Rough figures, taken from calculations and perturbed at random

compound & symmetry & system & theory & remark & result \\
\hline
α-Al2O3 & R-3c & Ga on Al's site next to a vacancy of Al & approximate HSE06 & Ga_Al–v_Al can rearrange into a lower defect; v_Al can rearrange into a lower defect & pair binding energy (Ga_Al^{0} + V_Al^{-} ⇌ (Ga_Al–V_Al)^{-}, positive = bound) -0.29 eV \\
bixbyite indium oxide & Ia-3 & zinc–zirconium defect pair (Zn_In–Zr_In) & approximate HSE06 & - & pair binding energy (neutral pair from neutral constituents, positive = bound) 2.18 eV \\